ML estimates for real and hypothetical materials (not first-principles results):

compound & symmetry & system & theory & surface energy σ [J m⁻²] \\
\hline
(0 0 1)-oriented Mo$_{3}$Fe$_{2}$O$_{12}$ surface & P2$_{1}$/c & - & ML-r²SCAN+U+rVV10 & 0.5 \\
(01$\bar{1}$5)-oriented GaLiGeSi$_{4}$As$_{2}$ surface & R3m & - & ML-r²SCAN+rVV10 & 1.1 \\
(0 1 1)-oriented MnP$_{3}$ surface & Pnma & - & ML-r2SCAN & 0.9 \\
(0 1 1)-oriented Al$_{2}$Cr$_{5}$O$_{2}$ surface & Imma & - & ML-r2SCAN & 1.4 \\
(1 1 1)-oriented HfCu$_{2}$O$_{5}$ surface & P2$_{1}$/m & - & ML-r2SCAN & 0.9 \\
TmTa2B4 & Immm & (110) surface & ML-r2SCAN & 2.8 \\
(10$\bar{1}$3)-oriented VLiO$_{2}$ surface & P6$_{3}$/mmc & - & ML-r2SCAN & 1.6 \\
(3 1 0)-oriented Au$_{3}$P surface & Pm$\bar{3}$m & - & ML-PBEsol & 0.5 \\
(0 2 $\bar{3}$)-oriented Zr$_{12}$O$_{23}$ surface & P$\bar{1}$ & - & ML-r2SCAN & 1.2 \\
(2 1 1)-oriented OsWSc$_{3}$ surface & Pm$\bar{3}$m & - & ML-r2SCAN & 1.4 \\
(0 1 1)-oriented GaLiK$_{2}$P$_{2}$ surface & Ibam & - & ML-r²SCAN+rVV10 & 0.6 \\
Hf2FeCu & Fm-3m & (111) surface & ML-r2SCAN & 2.1 \\
(20$\bar{2}$1)-oriented CoTa$_{3}$ surface & P6$_{3}$/mmc & - & ML-r2SCAN & 2.8 \\
Ge4O5 & P42/nmc & (100) surface & ML-r2SCAN & 0.3 \\
BaMg8Be15Cd8S32 & I-4 & (114) surface & ML-r2SCAN & 0.6 \\
(11$\bar{2}$0)-oriented Bi$_{3}$Se$_{2}$ surface & R$\bar{3}$m & - & ML-r2SCAN & 0.3 \\